Q: What does ML-r2SCAN+rVV10 give for monolayer α-In2Se3 (octahedral In down) on RuO2(110)?
A: The unrelaxed W_sep is 0.48 J/m2.

Task: estimate the ML-r2SCAN+rVV10 result for NbN(100)/GaTe monolayer.
Answer: unrelaxed W_sep 0.86 J/m2

Q: What does ML-r2SCAN+rVV10 give for Au(100)/PtTe₂ monolayer?
A: The unrelaxed W_sep is 1.06 J/m2.

Q: What does ML-r2SCAN+rVV10 give for monolayer SnS on Ru(10-10)?
A: The unrelaxed W_sep is 3.16 J/m2.

Q: What does ML-r2SCAN+rVV10 give for HfN(100)/GeSe monolayer?
A: The unrelaxed W_sep is 1.68 J/m2.

Task: estimate the ML-r2SCAN+rVV10 result for monolayer SnSe2 on Cr(110).
Answer: unrelaxed W_sep 6.41 J/m2

Q: What does ML-r2SCAN+rVV10 give for ZrSiS/α-In₂Se₃ monolayer (tetrahedral In down)?
A: The unrelaxed W_sep is 0.29 J/m2.

Q: What does ML-r2SCAN+rVV10 give for monolayer WS2 on TiS2?
A: The unrelaxed W_sep is 0.28 J/m2.

Task: estimate the ML-r2SCAN+rVV10 result for Y(0001)/PtS₂ monolayer.
Answer: unrelaxed W_sep 4.60 J/m2

Task: estimate the ML-r2SCAN+rVV10 result for monolayer SnSe on AuAl2(111).
Answer: unrelaxed W_sep 1.16 J/m2

Q: What does ML-r2SCAN+rVV10 give for Sn(101)/ZrS₃ monolayer?
A: The unrelaxed W_sep is 0.34 J/m2.

Q: What does ML-r2SCAN+rVV10 give for Sn(101)/PtS₂ monolayer?
A: The unrelaxed W_sep is 0.48 J/m2.

Task: estimate the ML-r2SCAN+rVV10 result for Sb(0001)/SnS₂ monolayer.
Answer: unrelaxed W_sep 0.28 J/m2

Q: What does ML-r2SCAN+rVV10 give for TiN(110)/ZrS₃ monolayer?
A: The unrelaxed W_sep is 2.94 J/m2.

Q: What does ML-r2SCAN+rVV10 give for Y(10-10)/HfSe₂ monolayer?
A: The unrelaxed W_sep is 2.08 J/m2.

Q: What does ML-r2SCAN+rVV10 give for WSi₂(110)/BiOCl monolayer?
A: The unrelaxed W_sep is 0.50 J/m2.